Learned estimates of DFT results for real and hypothetical materials (not calculations)

| crystal | functional | remark | band offset CBM(second layer) − CBM(first layer) [eV] |
|---|---|---|---|
| LaGaO3/LaScO3 on NaTaO3(001) | an ML model of a dielectric-dependent hybrid + spin-orbit coupling | this method failed a lab check | 0.58 |
| PbSnO$_{3}$/LaAl$_{0.5}$Lu$_{0.5}$O$_{3}$ heterostructure, (001) orientation, at the in-plane lattice constant of KSbO$_{3}$ | an ML model of a dielectric-dependent hybrid + spin-orbit coupling | this method failed a lab check | 3.01 |
| Sr$_{0.5}$Pb$_{0.5}$Sn$_{0.75}$Ti$_{0.25}$O$_{3}$/Ba$_{0.5}$Pb$_{0.5}$TiO$_{3}$ heterostructure, (001) orientation, at the in-plane lattice constant of SrTiO$_{3}$ | an ML model of a dielectric-dependent hybrid + spin-orbit coupling | this method failed a lab check | -1.25 |
| β-Al1.5Ga0.5O3/β-AlGaO3 on β-Ga2O3(−201) | an ML model of a dielectric-dependent hybrid + spin-orbit coupling | this method failed a lab check | -0.38 |
| β-(Al$_{0.25}$Ga$_{0.75}$)$_{2}$O$_{3}$/β-Al$_{1.25}$In$_{0.5}$Ga$_{0.25}$O$_{3}$ heterostructure, (010) orientation, at the in-plane lattice constant of β-Al$_{0.75}$In$_{0.5}$Ga$_{0.75}$O$_{3}$ | an ML model of a dielectric-dependent hybrid + spin-orbit coupling | this method failed a lab check | 0.01 |
| Sr$_{0.5}$Ca$_{0.5}$TiO$_{3}$/CaHfO$_{3}$ heterostructure, (001) orientation, at the in-plane lattice constant of KTaO$_{3}$ | an ML model of a dielectric-dependent hybrid + spin-orbit coupling | this method failed a lab check | 2.51 |
| β-(Al$_{0.375}$Ga$_{0.625}$)$_{2}$O$_{3}$/β-AlIn$_{0.5}$Ga$_{0.5}$O$_{3}$ heterostructure, (010) orientation, at the in-plane lattice constant of β-In$_{0.25}$Ga$_{1.75}$O$_{3}$ | an ML model of a dielectric-dependent hybrid + spin-orbit coupling | this method failed a lab check | -0.61 |
| K0.5Na0.5TaO3/SrSnO3 on Ba0.5Pb0.5TiO3(001) | an ML model of a dielectric-dependent hybrid + spin-orbit coupling | this method failed a lab check | 0.16 |
| β-(In$_{0.25}$Ga$_{0.75}$)$_{2}$O$_{3}$/β-(Al$_{0.125}$Ga$_{0.875}$)$_{2}$O$_{3}$ heterostructure, (001) orientation, at the in-plane lattice constant of β-Ga$_{2}$O$_{3}$ | an ML model of a dielectric-dependent hybrid + spin-orbit coupling | this method failed a lab check | 0.52 |
| β-(In$_{0.25}$Ga$_{0.75}$)$_{2}$O$_{3}$/β-AlGaO$_{3}$ heterostructure, (001) orientation, at the in-plane lattice constant of β-AlGaO$_{3}$ | an ML model of a dielectric-dependent hybrid + spin-orbit coupling | this method failed a lab check | 1.44 |
| PbTiO$_{3}$/K$_{0.5}$Ag$_{0.5}$Ta$_{0.75}$Sb$_{0.25}$O$_{3}$ heterostructure, (001) orientation, at the in-plane lattice constant of KTa$_{0.5}$Nb$_{0.5}$O$_{3}$ | an ML model of a dielectric-dependent hybrid + spin-orbit coupling | this method failed a lab check | 0.37 |
| NaSbO$_{3}$/SrZrO$_{3}$ heterostructure, (001) orientation, at the in-plane lattice constant of NdScO$_{3}$ | an ML model of a dielectric-dependent hybrid + spin-orbit coupling | this method failed a lab check | 3.20 |
| LaInO$_{3}$/Ba$_{0.5}$Pb$_{0.5}$HfO$_{3}$ heterostructure, (001) orientation, at the in-plane lattice constant of Ba$_{0.5}$Sr$_{0.5}$HfO$_{3}$ | an ML model of a dielectric-dependent hybrid + spin-orbit coupling | this method failed a lab check | -0.13 |
| K$_{0.5}$Na$_{0.5}$SbO$_{3}$/PbZr$_{0.25}$Ti$_{0.75}$O$_{3}$ heterostructure, (001) orientation, at the in-plane lattice constant of KNbO$_{3}$ | an ML model of a dielectric-dependent hybrid + spin-orbit coupling | this method failed a lab check | 2.03 |
| Ba$_{0.5}$Sr$_{0.5}$TiO$_{3}$/YScO$_{3}$ heterostructure, (001) orientation, at the in-plane lattice constant of K$_{0.5}$Ag$_{0.5}$TaO$_{3}$ | an ML model of a dielectric-dependent hybrid + spin-orbit coupling | this method failed a lab check | 3.11 |
| β-(Al$_{0.125}$Ga$_{0.875}$)$_{2}$O$_{3}$/β-Ga$_{2}$O$_{3}$ heterostructure, (010) orientation, at the in-plane lattice constant of β-Al$_{1.25}$Ga$_{0.75}$O$_{3}$ | an ML model of a dielectric-dependent hybrid + spin-orbit coupling | this method failed a lab check | -0.27 |
| BaSnO$_{3}$/Ca$_{0.5}$Pb$_{0.5}$ZrO$_{3}$ heterostructure, (001) orientation, at the in-plane lattice constant of KTaO$_{3}$ | an ML model of a dielectric-dependent hybrid + spin-orbit coupling | this method failed a lab check | 2.45 |
| CaSnO$_{3}$/Ba$_{0.5}$Pb$_{0.5}$TiO$_{3}$ heterostructure, (001) orientation, at the in-plane lattice constant of KNbO$_{3}$ | an ML model of a dielectric-dependent hybrid + spin-orbit coupling | this method failed a lab check | -0.62 |
| β-Al1.5In0.25Ga0.25O3/β-Al1.25In0.5Ga0.25O3 on β-AlGaO3(010) | an ML model of a dielectric-dependent hybrid + spin-orbit coupling | this method failed a lab check | -0.66 |
| β-(In$_{0.125}$Ga$_{0.875}$)$_{2}$O$_{3}$/β-Al$_{0.25}$In$_{0.25}$Ga$_{1.5}$O$_{3}$ heterostructure, (010) orientation, at the in-plane lattice constant of β-Al$_{1.25}$In$_{0.25}$Ga$_{0.5}$O$_{3}$ | an ML model of a dielectric-dependent hybrid + spin-orbit coupling | this method failed a lab check | 0.24 |
| β-Bi$_{2}$Se$_{3}$/β-Al$_{1.5}$In$_{0.25}$Ga$_{0.25}$O$_{3}$ heterostructure, ($\bar{2}$01) orientation, at the in-plane lattice constant of β-Al$_{0.25}$In$_{0.25}$Ga$_{1.5}$O$_{3}$ | an ML model of a dielectric-dependent hybrid + spin-orbit coupling | this method failed a lab check | 2.18 |
| NaNb0.75Sb0.25O3/YAl0.5Sc0.5O3 on Sr0.5Ca0.5GeO3(001) | an ML model of a dielectric-dependent hybrid + spin-orbit coupling | this method failed a lab check | 3.25 |
| β-Al0.5In0.5GaO3/β-Al0.75Ga1.25O3 on β-Al0.25Ga1.75O3(010) | an ML model of a dielectric-dependent hybrid + spin-orbit coupling | this method failed a lab check | 0.94 |
| KNbO$_{3}$/PbTiO$_{3}$ heterostructure, (001) orientation, at the in-plane lattice constant of LaScO$_{3}$ | an ML model of a dielectric-dependent hybrid + spin-orbit coupling | this method failed a lab check | 0.38 |
| β-Al0.5In0.5GaO3/β-Al1.25Ga0.75O3 on β-Ga2O3(−201) | an ML model of a dielectric-dependent hybrid + spin-orbit coupling | this method failed a lab check | 0.93 |
| β-Al1.25Ga0.75O3/β-Al1.5Ga0.5O3 on β-Al1.25In0.25Ga0.5O3(010) | an ML model of a dielectric-dependent hybrid + spin-orbit coupling | this method failed a lab check | 0.18 |
| Sr$_{0.5}$Pb$_{0.5}$Zr$_{0.5}$Hf$_{0.5}$O$_{3}$/La$_{0.5}$Y$_{0.5}$ScO$_{3}$ heterostructure, (001) orientation, at the in-plane lattice constant of PrScO$_{3}$ | an ML model of a dielectric-dependent hybrid + spin-orbit coupling | this method failed a lab check | 1.37 |
| PbGeO$_{3}$/AgNbO$_{3}$ heterostructure, (001) orientation, at the in-plane lattice constant of KTaO$_{3}$ | an ML model of a dielectric-dependent hybrid + spin-orbit coupling | this method failed a lab check | 1.28 |
| NaTaO$_{3}$/BiScO$_{3}$ heterostructure, (001) orientation, at the in-plane lattice constant of NdGaO$_{3}$ | an ML model of a dielectric-dependent hybrid + spin-orbit coupling | this method failed a lab check | 0.28 |
| β-AlIn$_{0.5}$Ga$_{0.5}$O$_{3}$/β-(Al$_{0.25}$Ga$_{0.75}$)$_{2}$O$_{3}$ heterostructure, (010) orientation, at the in-plane lattice constant of β-In$_{0.25}$Ga$_{1.75}$O$_{3}$ | an ML model of a dielectric-dependent hybrid + spin-orbit coupling | this method failed a lab check | 0.33 |
| LaAlO$_{3}$/CaTiO$_{3}$ heterostructure, (001) orientation, at the in-plane lattice constant of SrTiO$_{3}$ | an ML model of a dielectric-dependent hybrid + spin-orbit coupling | this method failed a lab check | -1.51 |
| β-Al0.75Ga1.25O3/β-In0.25Ga1.75O3 on β-Al1.5Ga0.5O3(001) | an ML model of a dielectric-dependent hybrid + spin-orbit coupling | this method failed a lab check | -0.97 |